Estimates for ideal, clean interfaces

{"compound": "rhombohedral LaCuO3(11-20) on orthorhombic Ti6Ge5(010)", "method": "ML-predicted r²SCAN+rVV10", "work of separation W_sep [J m⁻²]": 5.06}
{"compound": "Fm-3m K2SiF6(110) on Fm-3m SrF2(110)", "method": "ML-predicted r²SCAN+rVV10", "work of separation W_sep [J m⁻²]": 0.46}
{"compound": "tetragonal MoSi2(001) on orthorhombic GeSe(100)", "method": "ML-predicted r²SCAN+rVV10", "remark": "this method failed a lab check: work of separation", "work of separation W_sep [J m⁻²]": 0.79}
{"compound": "P63/mmc La(0001) on F-43m GaN(111)A", "method": "ML-predicted r²SCAN+rVV10", "remark": "this method failed a lab check: work of separation", "work of separation W_sep [J m⁻²]": 3.04}
{"compound": "cubic Mo3Ga(111) on cubic PdGa(111)", "method": "ML-predicted r²SCAN+rVV10", "work of separation W_sep [J m⁻²]": 4.48}
{"compound": "cubic NdPt2(100) on cubic HfB12(110)", "method": "ML-predicted r²SCAN+rVV10", "work of separation W_sep [J m⁻²]": 4}
{"compound": "rhombohedral RbSmSe2(10-14) on rhombohedral TeO3(0001)", "method": "ML-predicted r²SCAN+rVV10", "work of separation W_sep [J m⁻²]": 1.97}
{"compound": "cubic NbIr3(111) on trigonal SrMg2Bi2(0001)", "method": "ML-predicted r²SCAN+rVV10", "remark": "this method failed a lab check: work of separation", "work of separation W_sep [J m⁻²]": 2.12}